# Surrogate-model predictions for possibly hypothetical materials (not first-principles results)

Within ML-r²SCAN, Y4O3N2 (space group #12) is found to have a me* of 0.8 mₑ. a ZrC contact on AlGaN2(000-1) was studied in ML-r²SCAN, where its interface energy equals -0.1 J m⁻². Within ML-r²SCAN, non-crystalline Si-Sc-Al-O (cation ratio Si:Sc:Al = 57:31:12) (remark: a learned potential made the glass) is found to have a predicted bandgap energy with band tails included of 4.3 eV. amorphous Si55Ti25Zn14Al6 oxide was studied in ML-r2SCAN+rVV10 (remark: a learned potential made the glass), where its mass density (ρ) equals 2.9 g/cc. a bilayer of B2S2O9 was studied in ML-r2SCAN+rVV10 (remark: this method failed a lab check), where its work of adhesion (Wad) equals 0.24 J m⁻². Within ML-r²SCAN, EuZn2Ga2 (space group #59) is found to have a resistivity ρ at 300 K of 26 μΩ·cm. Within an ML model of a learned potential, non-crystalline Ta-La-Sn-O (cation ratio Ta:La:Sn = 39:35:26) is found to have a mass density (ρ) of 6.1 g/cc. Within ML-r2SCAN and PBEsol, GdYO3 (space group #62) is found to have an electronic contribution to the dielectric constant of 4.6.